Read every value below as a machine-learned estimate of what the stated method would give, not as a calculation or measurement. Some random noise has been added.

With exchange and correlation described by ML-HSE06, the neutral-state binding energy for zinc-blende GaP with one Au atom in place of a host Ga atom sitting right next to vanadium on the Ga sublattice is 2.4 eV.
Note on the first-neighbour pair formed by Zn at a site normally held by Ga and a single Ti interstitial in zinc-blende GaAs: association energy (energy released on pairing, with all species neutral) with ML-HSE06 is about 1.7 eV.
For the Pt2Ge/Ge(111) heterointerface hosting Au at an interstitial site (remark: an idealized interface), ML-r2SCAN gives the best-site segregation energy (interface minus semiconductor interior) as -1.6 eV.
For the 1NN complex of one Ta atom in an interstitial position with a single Au atom replacing Ge in Ge, the pair binding energy (energy of the isolated neutral defects minus that of the neutral pair) at the ML-HSE06 level of theory is 1.9 eV.
The ML-HSE06 number for the neutral-state binding energy of SiGe with substitutional Ca on the Si site sitting right next to Y on the Ge sublattice is 2.70 eV.
With exchange and correlation described by ML-r2SCAN, the interface segregation energy (referenced to the dopant inside the semiconductor, negative if the best interface site attracts it) for an extra Pt atom between lattice sites at the interface of Si(001) with an overlayer of NbGe2 (remark: an idealized interface) is -2.3 eV.
Using ML-HSE06, we find that the pairwise binding energy for the V_Si defect immediately neighbouring the Bi-on-Si substitution in SiO2 (P3221) (remark: all defects neutral) is 7.2 eV.
For the O vacancy and an interstitial Co atom side by side in polar orthorhombic HfO2 (remark: all defects neutral), the ML-HSE06 defect-defect binding energy is 1.37 eV.
At the ML-HSE06 level, the neutral binding energy (referenced to the two isolated neutral defects, positive if pairing is favoured) for the nearest-neighbour pair of interstitial N and La substituting for Mo in bulk 2H-MoS2 is 2.00 eV.
Within the ML-HSE06 approximation, the pair stabilization energy (energy saved by combining two neutral defects into a neutral complex) for a defect pair in germanium with the S interstitial next to Nb at an interstitial site takes the value 0.94 eV.
The segregation energy (final minus initial energy as the dopant leaves the semiconductor interior for the best interface site) obtained with ML-r2SCAN for interstitial O at the Rh/Si(111) interface (remark: an idealized interface) is -0.2 eV.
For the neutral-pair binding energy for SiGe, ordered as zinc blende (the real alloy is random) with Be occupying one Ge site sitting right next to the Sc interstitial, the ML-HSE06 value is about 2.1 eV.
